Properties predicted by machine learning

We ran ML-r2SCAN+rVV10 on the interchange of one Y atom and one Bi atom in BiGaY2 in Immm (charge: 0) and found that its energy to exchange two nearby atoms is 3.08 eV. When Al7Ge9Te8 in Cm is calculated with ML-r²SCAN (remark: without LO-TO splitting), the highest zone-center phonon is 402 cm⁻¹. We ran ML-r2SCAN+rVV10 on a neutral As vacancy defect in B4As3P in Pmm2 (in the arsenic-rich limit) and found that its formation energy is 4.86 eV. When Si on P's site in LaPO4 in I41/amd is calculated with ML-HSE (remark: further charges may be stable), the transition level above valence band (0/-1) is 0.98 eV. When Al2AsS4 in Ama2 is calculated with ML-r²SCAN, the shear modulus is 14.7 GPa. When TbAlGeH2 in P63/mmc is calculated with ML-r²SCAN, the phonon-limited resistivity at 300 K is 35.6 μΩ cm. When a stack with a mixed oxide of molybdenum (75%) and lutetium (25%) between amorphous SiO2 and amorphous HfO2 is calculated with ML-r²SCAN (remark: a learned potential made the glass; this method failed a lab check; the HfO2 is largely crystalline), the threshold shift is -0.166 V. When the In0.0625Al0.3125Ga0.625N/InxAl1−xN (x = 0.1875) heterojunction grown on ZnO(10−10) is calculated with ML-HSE06 + SOC (remark: this method failed a lab check), the electron barrier from the first layer into the second is 0.14 eV. When ordered In0.5Al0.5F2 in C2/m is calculated with ML-HSE, the predicted band gap is 3.28 eV. When IrAg3F7 in Cm is calculated with ML-r2SCAN, quasi-harmonic to first order, the mean linear thermal expansion at 300 K by r2SCAN is 18.2 10⁻⁶/K. When a-(TiO2)0.821(Bi2O3)0.156(WO3)0.023 is calculated with ML-r2SCAN+rVV10 (remark: a learned potential made the glass), the density is 5.63 g/cm³. We ran ML-r2SCAN+rVV10 with HSE06 band edges on Zr(0001) on Y2SiO5(001) (X2 oxyorthosilicate structure) and found that its electron barrier is 2.16 eV.